Neural-network predictions (not calculations):

Task: estimate the ML-r²SCAN+rVV10 result for melt-quenched amorphous Ge₀.₄₅Nb₀.₃₆Ti₀.₁₉O₂.₁₈ (remark: a learned potential made the glass).
Answer: ΔE_form -2.43 eV per atom

Q: What does ML-r²SCAN+rVV10 with HSE06 band edges give for the RbDyS₂ (112̄0)/RbBr (110) interface (remark: 4f levels left out)?
A: The valence band discontinuity ΔE_v (positive if higher in RbDyS₂) is 1.63 eV.

Task: estimate the ML-hybrid DFT (HSE06) result for triclinic Ba₇ZnCu₁₆Te₁₆ (P1).
Answer: estimated bandgap 1.22 eV

Task: estimate the ML-DFT (r2SCAN) result for tetragonal NaH₄F₅ (I4₁/a).
Answer: bulk modulus 20.2 GPa

Task: estimate the ML-DFT (r2SCAN) result for Ti3Ta3Pt2 (Pmm2).
Answer: Drude plasma energy ħΩ_p 3.23 eV

Task: estimate the ML-HSE06 + SOC result for the interface of In₀.₈₇₅Ga₀.₁₂₅As₀.₄₃₇₅P₀.₅₆₂₅ with Ga₀.₅₆₂₅Al₀.₄₃₇₅As, pseudomorphic on GaAs(110) (remark: this method failed a lab check).
Answer: conduction band discontinuity ΔE_c (positive if higher in Al₀.₄₃₇₅Ga₀.₅₆₂₅As) 0.64 eV

Task: estimate the ML-r²SCAN+rVV10 result for an Os (0001) coating on calcium hexaboride-type LaB₆ (111) (remark: this method failed a lab check).
Answer: work of interfacial separation per unit area 3.05 J/m2

Task: estimate the ML-DFT (r2SCAN) result for Zr3Si2 on Ga2AsSb(001).
Answer: specific interface energy γ_i 0.23 J/m2

Q: What does ML-r²SCAN+rVV10 give for bilayer GaSiS (remark: this method failed a lab check)?
A: The separation work is 0.248 J/m2.

Q: What does ML-r²SCAN+rVV10 give for Pt3Sn(111) on SnO(001) (litharge structure) (remark: this method failed a lab check)?
A: The work of interfacial separation per unit area is 1.52 J/m2.

Q: What does an ML model of a dielectric-dependent hybrid + SOC give for YInO3/BiScO3 on SrZrO3(001) (remark: this method failed a lab check)?
A: The valence band discontinuity ΔE_v (positive if higher in YInO₃) is -0.58 eV.

Task: estimate the ML-r²SCAN with HSE06's shift result for melt-quenched amorphous Nb₀.₄₈Si₀.₁₉S₀.₃₃ (remark: a learned potential made the glass; this method failed a lab check).
Answer: estimated Tauc bandgap E_g 2.51 eV